Please note that all values here are machine-learned estimates of the indicated method's results, not actual calculations or measurements. Some random noise has been added.

This section concerns an overlayer of Ag(001) on bixbyite-type Sc2O3(110) with O at 8.1 atoms per nm² at the buried interface (remark: not checked against measurements), whose work of separation in surrogate r2SCAN is 0.9 J/m².
The surrogate HSE06 prediction for the binding energy of the Pt interstitial taken up by the Si monovacancy in orthorhombic Si2N2O (remark: all defects neutral) is 9.0 eV.
In surrogate HSE06, the pair dissociation energy (energy needed to split the neutral pair into isolated neutral defects) associated with an added Cl atom on top of the layer with a single W adatom as its nearest neighbour in monolayer WS2 is 3.4 eV.
The surrogate HSE06 result for the defect binding energy (pair and separate parts all uncharged, positive means bound) of interstitial Pt and the Nb_B substitutional defect side by side in BAs is about 3.1 eV.
Evaluating the interfacial work of separation for IrO2(100) (rutile structure) covered first with Zr at 0.40 monolayer coverage and then with Au(001) (remark: not checked against measurements) with surrogate r2SCAN gives 0.5 J/m².
Within surrogate HSE06, the pair dissociation energy (energy needed to split the neutral pair into isolated neutral defects) for a substitutional vanadium atom and Ba on the Si sublattice in adjacent positions in the silicon lattice comes to 3.7 eV.
We consider the Mo(110)/LaScO3(100) (orthorhombic perovskite structure) interface after the addition of 2.2 atoms of N per square nanometre (remark: not checked against measurements), for which the surrogate r2SCAN separation energy per unit area (after relaxation, impurity kept on the side that minimizes the energy) is 1.6 J/m2.
For the segregation energy (final minus initial energy as the dopant leaves the semiconductor interior for the best interface site) for an extra Fe atom between lattice sites at the interface of Re on SiGe(001) (remark: an idealized interface), the surrogate r2SCAN value is -2.6 eV.
Within surrogate r2SCAN, the dopant segregation energy (best interface site relative to the semiconductor interior, negative if the interface is preferred) for an interstitial Hf atom at the CuAl/Si(001) interface (remark: an idealized interface) comes to -2.5 eV.
For a pair of adjacent defects in SiGe, ordered as zinc blende (the real alloy is random) comprising Ta at a site normally held by Ge and Br on the Ge sublattice, the surrogate HSE06 pair dissociation energy (energy needed to split the neutral pair into isolated neutral defects) is 1.4 eV.
Turning to a single Sn atom replacing Ge with the Au_i defect as its nearest neighbour in SiGe (F-43m), the surrogate HSE06 pair dissociation energy (energy needed to split the neutral pair into isolated neutral defects) amounts to 0.3 eV.
For one Ni atom in an interstitial position directly beside the Ni_i defect in Si (remark: all defects neutral), surrogate HSE06 gives the defect-pair binding energy as about 0.8 eV.
